Surrogate-model predictions

{"formula": "wurtzite gallium nitride", "sg": "P6₃mc", "case": "Cl-on-N substitution complexed with an interstitial Na atom", "xc": "ML-predicted HSE06", "binding energy (positive if they attract) (Cl_N(+2) + Na_i(+1) → Cl_N–Na_i(+3)) [eV]": -0.86}